# Approximate values from a learned model for known or invented materials (not first-principles results)

With an ML model of a learned potential, we obtain for amorphous As₀.₉₃Sb₀.₀₅Si₀.₀₂ a mass density (ρ) of 4.7 g cm⁻³.

With an ML model of a learned potential, we obtain for amorphous lanthanum silicon oxynitride (La₀.₅₈Si₀.₄₂O₀.₉₈₃N₀.₄₈₄) a mass density (ρ) of 5.1 g cm⁻³.

With an ML model of a learned potential, we obtain for amorphous Ga₀.₅₇As₀.₃₅Si₀.₀₈ a mass density (ρ) of 4.7 g cm⁻³.

With an ML model of a learned potential, we obtain for amorphous silicon aluminum oxynitride (Si₀.₆Al₀.₄O₁.₀₅₅N₀.₄₉₇) a mass density (ρ) of 2.7 g cm⁻³.

With an ML model of a learned potential, we obtain for amorphous Ga₀.₄₉Se₀.₂₉Si₀.₁₆Ge₀.₀₆ a mass density (ρ) of 4.5 g cm⁻³.

Calculations on amorphous Si₀.₇₄Al₀.₂₁Mg₀.₀₅O₁.₈₅ with an ML model of a learned potential yield a mass density (ρ) of 2.3 g cm⁻³.

With an ML model of a learned potential, we obtain for amorphous S₀.₅₃Sb₀.₂₉Ge₀.₁₈ a mass density (ρ) of 3.9 g cm⁻³.

Calculations on amorphous Te75Nb15Al10 oxynitride with 24% N with an ML model of a learned potential yield a mass density (ρ) of 4.7 g cm⁻³.

With an ML model of a learned potential, we obtain for amorphous silicon aluminum oxynitride (Si₀.₈₇Al₀.₁₃O₁.₆₅₉N₀.₁₈₄) a mass density (ρ) of 2.3 g cm⁻³.

Calculations on amorphous Al49As31Mg20 oxynitride with 37% N with an ML model of a learned potential yield a mass density (ρ) of 3.4 g cm⁻³.

Calculations on amorphous Si49Sr38Al13 oxide with an ML model of a learned potential yield a mass density (ρ) of 3.3 g cm⁻³.

Calculations on amorphous S₀.₇₇As₀.₁₈Ge₀.₀₅ with an ML model of a learned potential yield a mass density (ρ) of 2.5 g cm⁻³.

Calculations on amorphous silicon magnesium tantalum oxynitride (Si₀.₅₇Mg₀.₃Ta₀.₁₃O₁.₂₁₉N₀.₃₆₄) with an ML model of a learned potential yield a mass density (ρ) of 3.5 g cm⁻³.

With an ML model of a learned potential, we obtain for amorphous Ti₀.₆₈Si₀.₁₃Mg₀.₁Sr₀.₀₉O₁.₈₁ a mass density (ρ) of 4.0 g cm⁻³.

Calculations on amorphous Te₀.₅₂Sr₀.₂₈Al₀.₂O₁.₆₂ with an ML model of a learned potential yield a mass density (ρ) of 4.4 g cm⁻³.

With an ML model of a learned potential, we obtain for amorphous silicon lanthanum scandium oxynitride (Si₀.₄₂La₀.₃₇Sc₀.₂₁O₁.₀₄₁N₀.₄₄₆) a mass density (ρ) of 4.6 g cm⁻³.

Calculations on amorphous As₀.₅₆Se₀.₄Si₀.₀₄ with an ML model of a learned potential yield a mass density (ρ) of 4.2 g cm⁻³.

With an ML model of a learned potential, we obtain for amorphous Si33Ge14S53 a mass density (ρ) of 2.1 g cm⁻³.

With an ML model of a learned potential, we obtain for amorphous As49Ti37Sr14 oxynitride with 6% N a mass density (ρ) of 4.1 g cm⁻³.

With an ML model of a learned potential, we obtain for amorphous Se₀.₅₆S₀.₂Si₀.₁₃Ge₀.₁₁ a mass density (ρ) of 3.2 g cm⁻³.

Calculations on amorphous silicon aluminum oxynitride (Si₀.₆Al₀.₄O₀.₉₁₉N₀.₅₈₇) with an ML model of a learned potential yield a mass density (ρ) of 2.8 g cm⁻³.

Calculations on amorphous S₀.₈₃As₀.₁₇ with an ML model of a learned potential yield a mass density (ρ) of 2.4 g cm⁻³.

With an ML model of a learned potential, we obtain for amorphous Al₀.₄₁Ta₀.₄Mg₀.₁₃Si₀.₀₆O₁.₈₆ a mass density (ρ) of 5.2 g cm⁻³.

Calculations on amorphous Se₀.₄₈Ge₀.₁₉Sb₀.₁₈S₀.₁₅ with an ML model of a learned potential yield a mass density (ρ) of 4.3 g cm⁻³.